# Surrogate-model predictions for known or invented materials (not simulated directly)

formula  space group  functional  elastic modulus c13 [GPa]
NaYTlO4  C2/c  ML-DFT-r2SCAN  58
BaPdAl2  Cmcm  ML-DFT-r2SCAN  39